{"compound": "CsCuF5", "space_group": "Immm", "method": "ML-r2SCAN shifted to the HSE06 gap", "refractive index along the c axis at 589 nm": 2.28}